{"compound": "cubic Ba5Te2PIrO", "space_group": "F-43m, #216", "method": "ML-r2SCAN+rVV10", "elastic constant C11 [GPa]": 74}
{"compound": "C14H10HgN12I2", "space_group": "P21/c", "method": "ML-r2SCAN+rVV10", "elastic constant C11 [GPa]": 21}